Estimates for ideal, clean interfaces

1. monoclinic Cu$_6$Sn$_5$(001)/cubic LaRh$_2$(100) interface: ML-predicted r2SCAN+rVV10 interfacial work of separation 3 J/m^2
2. P63/mmc GaS(0001) on R-3m KPrS2(10-14): ML-predicted r2SCAN+rVV10 interfacial work of separation 0.3 J/m^2
3. R-3m Pt3Te4(0001) on Fm-3m ThSe(100): ML-predicted r2SCAN+rVV10 interfacial work of separation 1.2 J/m^2
4. I4/mmm TaNi2(112) on P213 CoSi(110): ML-predicted r2SCAN+rVV10 interfacial work of separation 4.5 J/m^2
5. Ta(110)/Mo$_2$N(001) interface: ML-predicted r2SCAN+rVV10 (remark: this method has passed no lab check, and failed one on pairs that react) interfacial work of separation 4.5 J/m^2
6. hexagonal V$_2$AlC(10$\bar{1}$0)/hexagonal Hf$_2$S(0001) interface: ML-predicted r2SCAN+rVV10 interfacial work of separation 2.9 J/m^2
7. R-3m KHoS2(0001) on Fm-3m Tl2PtCl6(111): ML-predicted r2SCAN+rVV10 interfacial work of separation 0.4 J/m^2
8. tetragonal Zr$_3$Te(101)/rhombohedral AgScO$_2$(0001) interface: ML-predicted r2SCAN+rVV10 (remark: this method failed a lab check: work of separation) interfacial work of separation 3.2 J/m^2
9. Pb(001)/CeO$_2$(110) interface: ML-predicted r2SCAN+rVV10 (remark: this method failed a lab check: a work of adhesion's change between two substrates) interfacial work of separation 0.8 J/m^2
10. hexagonal Ti(10$\bar{1}$1)/hexagonal RhTe(10$\bar{1}$1) interface: ML-predicted r2SCAN+rVV10 interfacial work of separation 4.1 J/m^2
11. hexagonal ZrTe(11$\bar{2}$0)/cubic PrMg(100) interface: ML-predicted r2SCAN+rVV10 interfacial work of separation 1.7 J/m^2
12. cubic FeRh(100)/cubic HoAs(100) interface: ML-predicted r2SCAN+rVV10 interfacial work of separation 3.1 J/m^2